Estimated by a model fitted to DFT

Calculations on the arsenic–hafnium complex (As<sub>Si</sub>–Hf<sub>Si</sub>) in low quartz (SiO<sub>2</sub>) with ML-predicted HSE (remark: shallow levels aren't counted) yield a transition level above valence band (+1/-1) of 4.12 eV.

With ML-estimated HSE, we obtain for the barium–iron complex (Ba<sub>Hf</sub>–Fe<sub>Hf</sub>) in baddeleyite-type HfO<sub>2</sub> (remark: shallow levels aren't counted) a transition level above valence band (-3/-4) of 3.97 eV.

Calculations on the arsenic–beryllium complex (As<sub>La</sub>–Be<sub>La</sub>) in hexagonal La<sub>2</sub>O<sub>3</sub> with ML-estimated HSE (remark: shallow levels aren't counted) yield a transition level above valence band (-3/-5) of 4.57 eV.

Calculations on the zinc–vacancy pair (Zn<sub>C</sub>–V<sub>C</sub>) in cubic diamond (C) with estimated HSE (remark: shallow levels aren't counted) yield a transition level above valence band (-1/-2) of 2.97 eV.

Calculations on the carbon–selenium complex (C<sub>S</sub>–Se<sub>S</sub>) in zinc-blende ZnS with estimated HSE (remark: shallow levels aren't counted) yield a transition level above valence band (-1/-2) of 1.72 eV.

Calculations on the hafnium–iodine complex (Hf<sub>Ga</sub>–I<sub>P</sub>) in zinc-blende GaP (F-43m, #216) with ML-HSE (remark: shallow levels aren't counted) yield a transition level above valence band (+1/0) of 2.15 eV.

With surrogate HSE, we obtain for the carbon–zirconium complex (C<sub>Hf</sub>–Zr<sub>Si</sub>) in zircon-type HfSiO<sub>4</sub> (remark: shallow levels aren't counted) a transition level above valence band (+3/+2) of 0.07 eV.

With estimated HSE, we obtain for the copper–molybdenum complex (Cu<sub>W</sub>–Mo<sub>W</sub>) in 2H-WSe<sub>2</sub> (remark: shallow levels aren't counted) a transition level above valence band (-2/-3) of 1.36 eV.

Calculations on the boron–oxygen complex (B<sub>C</sub>–O<sub>Si</sub>) in 4H-SiC with estimated HSE (remark: shallow levels aren't counted) yield a transition level above valence band (+1/0) of 1.4 eV.

Calculations on the calcium–tellurium complex (Ca<sub>Zr</sub>–Te<sub>O</sub>) in monoclinic ZrO<sub>2</sub> with ML-HSE (remark: shallow levels aren't counted) yield a transition level above valence band (+6/+4) of 0.34 eV.

Calculations on the bromine–vacancy complex (Br<sub>O</sub>–V<sub>Al</sub>) in alpha-Al<sub>2</sub>O<sub>3</sub> (R-3c, #167) with ML-predicted HSE (remark: shallow levels aren't counted) yield a transition level above valence band (+2/+1) of 0.81 eV.

Calculations on F on P's site next to Si on P's site in zinc-blende InP (F-43m) with ML-estimated HSE (remark: shallow levels aren't counted) yield a transition level above valence band (+1/-1) of 1.17 eV.

With estimated HSE, we obtain for the strontium–copper complex (Sr<sub>Ga</sub>–Cu<sub>i</sub>) in beta-Ga<sub>2</sub>O<sub>3</sub> (C2/m, #12) (remark: shallow levels aren't counted) a transition level above valence band (+2/+1) of 0.34 eV.

Calculations on the silicon–zirconium complex (Si<sub>S</sub>–Zr<sub>Mo</sub>) in 2H-MoS<sub>2</sub> with estimated HSE (remark: shallow levels aren't counted) yield a transition level above valence band (-1/-2) of 0.68 eV.

Calculations on the iron–tellurium complex (Fe<sub>In</sub>–Te<sub>O</sub>) in bixbyite In<sub>2</sub>O<sub>3</sub> with ML-estimated HSE (remark: shallow levels aren't counted) yield a transition level above valence band (0/-1) of 2.38 eV.

Calculations on the germanium–lutetium complex (Ge<sub>Si</sub>–Lu<sub>Si</sub>) in c-Si with ML-HSE (remark: shallow levels aren't counted) yield a transition level above valence band (0/-1) of 0.56 eV.

Calculations on the germanium–phosphorus complex (Ge<sub>Al</sub>–P<sub>Al</sub>) in w-AlN with surrogate HSE (remark: shallow levels aren't counted) yield a transition level above valence band (+1/-1) of 4.35 eV.

Calculations on the beryllium–hydrogen complex (Be<sub>Si</sub>–H<sub>i</sub>) in beta-Si<sub>3</sub>N<sub>4</sub> with ML-HSE (remark: shallow levels aren't counted) yield a transition level above valence band (0/-1) of 0.49 eV.

With ML-HSE, we obtain for the fluorine–iron complex (F<sub>O</sub>–Fe<sub>Be</sub>) in alpha-BeO (remark: shallow levels aren't counted) a transition level above valence band (+1/0) of 6.26 eV.

Calculations on the lithium–vacancy complex (Li<sub>Ga</sub>–V<sub>Ga</sub>) in hexagonal GaN with estimated HSE (remark: shallow levels aren't counted) yield a transition level above valence band (+1/0) of 0.72 eV.

With ML-estimated HSE, we obtain for the tin–nitrogen complex (Sn<sub>Ge</sub>–N<sub>i</sub>) in diamond-cubic Ge (Fd-3m, #227) (remark: shallow levels aren't counted) a transition level above valence band (0/-1) of 0.67 eV.

With ML-predicted HSE, we obtain for Zr on B's site next to interstitial H in h-BN (P63/mmc) (remark: shallow levels aren't counted) a transition level above valence band (+2/0) of 1.65 eV.

Calculations on the gallium–nitrogen complex (Ga<sub>O</sub>–N<sub>O</sub>) in rutile (TiO<sub>2</sub>) with estimated HSE (remark: shallow levels aren't counted) yield a transition level above valence band (+4/+2) of 1.82 eV.

Calculations on the silicon–sodium complex (Si<sub>Y</sub>–Na<sub>i</sub>) in cubic Y<sub>2</sub>O<sub>3</sub> with ML-predicted HSE (remark: shallow levels aren't counted) yield a transition level above valence band (-1/-2) of 5.29 eV.

With ML-HSE, we obtain for the iron–lithium complex (Fe<sub>Hf</sub>–Li<sub>i</sub>) in monoclinic ordered Hf<sub>0.5</sub>Zr<sub>0.5</sub>O<sub>2</sub> (Pc, #7) (chemically ordered alloy) (remark: shallow levels aren't counted) a transition level above valence band (+1/0) of 0.9 eV.

Calculations on the magnesium–nitrogen complex (Mg<sub>Zn</sub>–N<sub>O</sub>) in wurtzite ZnO with estimated HSE (remark: shallow levels aren't counted) yield a transition level above valence band (+3/0) of 0.45 eV.

Calculations on B on Zn's site next to interstitial H in zinc-blende ZnSe (F-43m) with ML-estimated HSE (remark: shallow levels aren't counted) yield a transition level above valence band (+2/0) of 1.04 eV.

With ML-predicted HSE, we obtain for Al on Zn's site next to P on Ga's site in InGaZnO4 (P2/m) (an ordered alloy) (remark: shallow levels aren't counted) a transition level above valence band (+3/+1) of 2.58 eV.

With ML-predicted HSE, we obtain for the calcium–lithium complex (Ca<sub>Ge</sub>–Li<sub>Ge</sub>) in alpha-quartz GeO<sub>2</sub> (remark: shallow levels aren't counted) a transition level above valence band (-1/-2) of 3.47 eV.